Values estimated by a neural network for possibly hypothetical materials (not calculations).

interface between Ti2N and H-terminated diamond(100)
functional: ML-r2SCAN with HSE06 band edges
remark: this method failed a lab check
Schottky barrier to the conduction band: 4.7 eV

interface between V5Si3 and AlN(0001)
functional: ML-r2SCAN with HSE06 band edges
remark: this method failed a lab check
Schottky barrier to the conduction band: 2.4 eV

interface between Ni and α-Ga2O3(0001)
functional: ML-r2SCAN with HSE06 band edges
remark: this method failed a lab check
Schottky barrier to the conduction band: 1.3 eV

interface between ZrCu5 and AlGaN2(000-1)
functional: ML-r2SCAN with HSE06 band edges
remark: this method failed a lab check
Schottky barrier to the conduction band: 2.0 eV